# Estimates from a network trained on simulations for possibly hypothetical materials (not calculations)

NiSiGa2 [R-3m] / ML-r2SCAN meta-GGA / daylight transmission at 10 nm thickness 18.1 %